# Neural-network predictions for materials that may not exist (not calculations)

α-In$_{2}$Se$_{3}$ monolayer (tetrahedral In down) on an Ir(110) electrode was studied in ML-r²SCAN+rVV10 with HSE06 band edges (remark: this method failed a lab check), where its n-type SBH equals 0.11 eV.
monolayer WSi2N4 on Re(10-10) was studied in ML-r²SCAN+rVV10 with HSE06 band edges (remark: this method failed a lab check), where its n-type SBH equals 0.76 eV.
Within ML-r²SCAN+rVV10 with HSE06 band edges, WS$_{2}$ monolayer on a WSi$_{2}$(110) electrode (remark: this method failed a lab check) is found to have an n-type SBH of 0.52 eV.
GaS monolayer on a RhTe$_{2}$ electrode was studied in ML-r²SCAN+rVV10 with HSE06 band edges (remark: this method failed a lab check), where its n-type SBH equals 1.34 eV.
PbI$_{2}$ monolayer on a Sn(101) electrode was studied in ML-r²SCAN+rVV10 with HSE06 band edges (remark: this method failed a lab check), where its n-type SBH equals -0.08 eV.
HfS$_{2}$ monolayer on a Rh(100) electrode was studied in ML-r²SCAN+rVV10 with HSE06 band edges (remark: this method failed a lab check), where its n-type SBH equals 0.60 eV.
monolayer GaSe on TiTe2 was studied in ML-r²SCAN+rVV10 with HSE06 band edges (remark: this method failed a lab check), where its n-type SBH equals 1.58 eV.
Within ML-r²SCAN+rVV10 with HSE06 band edges, HfSe$_{2}$ monolayer on a Td-WTe$_{2}$ electrode (remark: this method failed a lab check) is found to have an n-type SBH of 0.22 eV.
Within ML-r²SCAN+rVV10 with HSE06 band edges, Bi$_{2}$Se$_{3}$ monolayer on a ZrSiS electrode (remark: this method failed a lab check) is found to have an n-type SBH of -0.51 eV.
Within ML-r²SCAN+rVV10 with HSE06 band edges, InSe monolayer on a Cd(0001) electrode (remark: this method failed a lab check) is found to have an n-type SBH of 0.05 eV.
MoTe$_{2}$ monolayer on a 1T-TaSe$_{2}$ electrode was studied in ML-r²SCAN+rVV10 with HSE06 band edges (remark: this method failed a lab check), where its n-type SBH equals 1.08 eV.
Within ML-r²SCAN+rVV10 with HSE06 band edges, BiOI monolayer on an Ag(111) electrode (remark: this method failed a lab check) is found to have an n-type SBH of -0.57 eV.